Surrogate-model predictions

{"compound": "I41md NbAs(001) on Pnma NiGe(001)", "method": "estimated r²SCAN+rVV10", "work of separation W_sep [J/m^2]": 3.6}
{"compound": "I41/amd GdVO4(100) on Fm-3m Cs2PbCl6(111)", "method": "estimated r²SCAN+rVV10", "work of separation W_sep [J/m^2]": 0.5}
{"compound": "cubic LaRu2(110) on a CsCl-type NdCd(110) substrate", "method": "estimated r²SCAN+rVV10", "work of separation W_sep [J/m^2]": 3.2}
{"compound": "cubic NbC(100) on a cubic NdSe(100) substrate", "method": "estimated r²SCAN+rVV10", "work of separation W_sep [J/m^2]": 1.3}
{"compound": "cubic YSb(100) on a tetragonal BPO4(100) substrate", "method": "estimated r²SCAN+rVV10", "remark": "this method failed a lab check: work of separation", "work of separation W_sep [J/m^2]": 0.5}
{"compound": "Pm-3m Ba3SnO(110) on Pm-3m ZrRh3(100)", "method": "estimated r²SCAN+rVV10", "work of separation W_sep [J/m^2]": 2}
{"compound": "tetragonal Ba3SiO5(110) on a trigonal GeO2(10-10) substrate", "method": "estimated r²SCAN+rVV10", "work of separation W_sep [J/m^2]": 3.3}
{"compound": "B2 TiRe(111) on a hexagonal LaZn5(10-10) substrate", "method": "estimated r²SCAN+rVV10", "work of separation W_sep [J/m^2]": 3.9}
{"compound": "I4/mcm Ta2Ni(211) on Pbam Y4C5(110)", "method": "estimated r²SCAN+rVV10", "work of separation W_sep [J/m^2]": 3.3}
{"compound": "cubic ZrMo2(110) on a rhombohedral NaInS2(10-14) substrate", "method": "estimated r²SCAN+rVV10", "remark": "this method failed a lab check: work of separation", "work of separation W_sep [J/m^2]": 2.2}
{"compound": "orthorhombic PtGe2(101) on a monoclinic Y2SiO5(20-1) substrate", "method": "estimated r²SCAN+rVV10", "remark": "this method failed a lab check: work of separation", "work of separation W_sep [J/m^2]": 1}
{"compound": "P-421m BaS3(101) on P-62m CaAgP(10-10)", "method": "estimated r²SCAN+rVV10", "work of separation W_sep [J/m^2]": 1.3}
{"compound": "TiSi2(001) [Cmcm] on an orthorhombic Na3AgO2(011) substrate", "method": "estimated r²SCAN+rVV10", "remark": "this method failed a lab check: work of separation", "work of separation W_sep [J/m^2]": 1.4}
{"compound": "cubic CsBr(110) on a rhombohedral CuGaO2(01-12) substrate", "method": "estimated r²SCAN+rVV10", "work of separation W_sep [J/m^2]": 0.6}
{"compound": "rocksaline MgMoN2(10-10) on an orthorhombic InVO4(011) substrate", "method": "estimated r²SCAN+rVV10", "work of separation W_sep [J/m^2]": 1.6}
{"compound": "cubic AgBr(100) on a trirutile MgSb2O6(100) substrate", "method": "estimated r²SCAN+rVV10", "work of separation W_sep [J/m^2]": 0.5}
{"compound": "P21/c Sr2B2O5(101) on C2/c SnNb2O6(100)", "method": "estimated r²SCAN+rVV10", "work of separation W_sep [J/m^2]": 0.6}
{"compound": "P21/m TaS3(10-2) on P-3m1 Sc2C(0001)", "method": "estimated r²SCAN+rVV10", "work of separation W_sep [J/m^2]": 3.1}
{"compound": "hexagonal Cr2AlC(10-10) on a cubic Xe(100) substrate", "method": "estimated r²SCAN+rVV10", "remark": "this method failed a lab check: work of separation", "work of separation W_sep [J/m^2]": 0.2}
{"compound": "P6/mmm BaAg5(10-10) on P4/mmm CuAu(001)", "method": "estimated r²SCAN+rVV10", "work of separation W_sep [J/m^2]": 2.6}
{"compound": "Zn(0001) on ZrC(110) (rock salt structure)", "method": "estimated r²SCAN+rVV10", "remark": "this method has passed no lab check, and failed one on pairs that react", "work of separation W_sep [J/m^2]": 2.9}
{"compound": "SiC(110) [F-43m] on a cubic CdS(110) substrate", "method": "estimated r²SCAN+rVV10", "work of separation W_sep [J/m^2]": 1.6}
{"compound": "P63/mmc WB2(0001) on F-43m AlAs(110)", "method": "estimated r²SCAN+rVV10", "remark": "this method failed a lab check: work of separation", "work of separation W_sep [J/m^2]": 2.9}
{"compound": "trigonal Ti3O(0001) on a fluorite-type PrH2(111) substrate", "method": "estimated r²SCAN+rVV10", "work of separation W_sep [J/m^2]": 2.3}